Surrogate-model predictions

{"formula": "Fm-3m Th(111) on I4/mmm Pt2Si(112)", "xc": "estimated r2SCAN+rVV10", "work of separation [J/m²]": 4}